Machine-learning estimates, not calculations

tetragonal MnIr (110)/monoclinic Bi2In4S9 (001); estimated r²SCAN+rVV10 (remark: this method failed a lab check: work of separation); W_sep 2.27 J m⁻²
cubic ZrN (100)/cubic LaSn3 (110); estimated r²SCAN+rVV10; W_sep 1.43 J m⁻²
orthorhombic Pd3S (110)/cubic ErSb (100); estimated r²SCAN+rVV10; W_sep 2.23 J m⁻²
cubic ScSe (100)/hexagonal WC (10-11); estimated r²SCAN+rVV10; W_sep 2.82 J m⁻²
orthorhombic LaFeO3 (110)/orthorhombic LaBO3 (011); estimated r²SCAN+rVV10; W_sep 1.31 J m⁻²
hexagonal Zr (10-10)/TiSi2 (001) (Cmcm); estimated r²SCAN+rVV10; W_sep 3.61 J m⁻²
I4/mmm MoSi2(110) on Im-3m Na(111); estimated r²SCAN+rVV10; W_sep 1.2 J m⁻²
cubic perovskite RbCaF3 (110)/rhombohedral CuInO2 (01-12); estimated r²SCAN+rVV10; W_sep 1.03 J m⁻²
Mg(0001) on ZnO(11−20) (wurtzite structure); estimated r²SCAN+rVV10 (remark: this method failed a lab check: a work of adhesion's change between two substrates); W_sep 1.42 J m⁻²
cubic LaSn3 (100)/monoclinic MgWO4 (010); estimated r²SCAN+rVV10 (remark: this method failed a lab check: work of separation); W_sep 1.1 J m⁻²
cubic LaCd (110)/tetragonal Nb3Si2 (110); estimated r²SCAN+rVV10; W_sep 3.06 J m⁻²
La(111) on Al-ended V2AlC(0001) (211 MAX structure); estimated r²SCAN+rVV10 (remark: this method has passed no lab check, and failed one on pairs that react); W_sep 2.36 J m⁻²
rhombohedral Ni3S2 (10-11)/cubic LaTe (100); estimated r²SCAN+rVV10; W_sep 1.57 J m⁻²
orthorhombic InI (001)/tetragonal Cu2ZnGeS4 (110); estimated r²SCAN+rVV10; W_sep 0.55 J m⁻²
Tl(0001) on Mo2N(001) (anti-anatase structure); estimated r²SCAN+rVV10 (remark: this method has passed no lab check, and failed one on pairs that react); W_sep 1.61 J m⁻²
orthorhombic Zr3AlN (001)/NaCl-type TbAs (100); estimated r²SCAN+rVV10; W_sep 2.05 J m⁻²
tetragonal Pt3Ge (211)/face-centered cubic Pd (100); estimated r²SCAN+rVV10; W_sep 3.57 J m⁻²
monoclinic Pt5Se4 (001)/tetragonal HfH2 (112); estimated r²SCAN+rVV10; W_sep 2.16 J m⁻²
orthorhombic LaYO3 (110)/rhombohedral double perovskite Ba2BiSbO6 (0001); estimated r²SCAN+rVV10; W_sep 1.82 J m⁻²
cubic Co2MnSi (211)/tetragonal BiOCl (001); estimated r²SCAN+rVV10 (remark: this method failed a lab check: work of separation); W_sep 0.58 J m⁻²
tetragonal CuAu (001)/tetragonal TiGa3 (112); estimated r²SCAN+rVV10; W_sep 2.95 J m⁻²
Fm-3m Al(111) on Pm-3m Na3OCl(110); estimated r²SCAN+rVV10 (remark: this method failed a lab check: work of separation); W_sep 0.68 J m⁻²
trigonal MgBr2 (0001)/cubic Cs2SnCl6 (111); estimated r²SCAN+rVV10; W_sep 0.22 J m⁻²
cubic TiW (110) [bcc (110)]/full-Heusler Co2FeAl (110); estimated r²SCAN+rVV10; W_sep 5.07 J m⁻²